Surrogate-model predictions for known or invented materials (not first-principles results)

compound, symmetry, system, method, remark, result
LaCuO₂, R-3m, "native Cu interstitial, in the growth limit that most favours this defect", ML-r2SCAN with HSE06 band edges, further charges may be stable, formation energy with Fermi level in mid gap 1.57 eV
Ni₇Ga₄In, Cm, -, "ML-r2SCAN, quasi-harmonic to first order", -, mean linear thermal expansion at 300 K by r2SCAN 13.7 10⁻⁶/K
CdMg₇Ag₁₆Ge₈S₃₂, I-4, -, ML-G0W0 with spin-orbit coupling, -, estimated band gap 2.50 eV
Mo₂Sr₃O₉, P2₁/m, -, ML-hybrid DFT (HSE06), -, estimated band gap 4.03 eV